Properties predicted by machine learning for possibly hypothetical materials (not simulated directly)

* PaGeTe (100) surface [P2₁3, cubic]: ML-RPBE CO adsorption energy (RPBE) -0.8 eV
* Ti4Mo2C3As3 [C2/c], (110) surface: an ML model of the study of adsorption in HSE06+D4 (starting from r2SCAN's structures) S adsorption energy (HSE06+D4) -2.0 eV
* MgSn2 [P6/mmm], (11-22) surface: ML-r2SCAN adsorption energy E_ads of H at the r2SCAN level 0.2 eV
* HfNiO₄ (102) surface [P1̄, triclinic]: ML-RPBE DFT-RPBE adsorption energy E_ads of H -2.4 eV
* KPd2P4 [I4/mmm], (001) surface: an ML model of the study of adsorption in HSE06 (starting from r2SCAN's structures) E_ad of C using HSE06 3.7 eV
* CaCu₂SiAs (001) surface [P4/nmm, tetragonal]: an ML model of the study of adsorption in HSE06+D4 (starting from r2SCAN's structures) C adsorption energy (HSE06+D4) 3.3 eV
* MgZnPtIrSbO₈ (100) surface [P2₁2₁2₁, orthorhombic]: an ML model of the study of adsorption in HSE06+D4 (starting from r2SCAN's structures) OH adsorption energy (HSE06+D4) 0.6 eV
* DyRh₄Mn₄ (110) surface [P4₂/nmc, tetragonal]: ML-RPBE DFT-RPBE adsorption energy E_ads of S -2.4 eV